Estimates for ideal, clean interfaces

ML-predicted r2SCAN+rVV10 run on YB6(110) (Pm-3m)/Sc5Si3(10-10) (P63/mcm) stack finished: work per unit area to separate the interface into two free surfaces = 3.8 J m-2
ML-predicted r2SCAN+rVV10 run on Fm-3m PtSn2(111) on P42/mnm TaO2(100) finished: work per unit area to separate the interface into two free surfaces = 0.4 J m-2
ML-predicted r2SCAN+rVV10 run on Cmcm NbB(111) on Pnma PdSi(011) finished: work per unit area to separate the interface into two free surfaces = 3.5 J m-2
ML-predicted r2SCAN+rVV10 run on Pa-3 CoS2(100) on I4/mmm TiAl3(001) finished: work per unit area to separate the interface into two free surfaces = 2.7 J m-2